# Values estimated by a neural network for real and hypothetical materials (not first-principles results)

ML-r2SCAN run on La14In7Ag7Se8 [R-3m, no. 166] finished: resistivity times mean free path along best axis = 42.2 ×10⁻¹⁶ Ω m²